Q: What does ML-r²SCAN give for AlSrNaF$_{6}$ in Pna2$_{1}$?
A: The mean electron effective mass is 0.55 m_e.